Machine-learning estimates, not calculations

Formula, Functional, Remark, W_sep [J/m²]
SrS2(001) grown on AuBr(001), ML-predicted r2SCAN+rVV10, -, 0.26
In(101) on MoN(10−11) (δ-MoN structure), ML-predicted r2SCAN+rVV10, "this method has passed no lab check, and failed one on pairs that react", 2.07
Ni(111) on V-ended V3Si(001) (A15 type), ML-predicted r2SCAN+rVV10, "this method has passed no lab check, and failed one on pairs that react", 4.31
NdZn(100) grown on Na(111), ML-predicted r2SCAN+rVV10, -, 0.99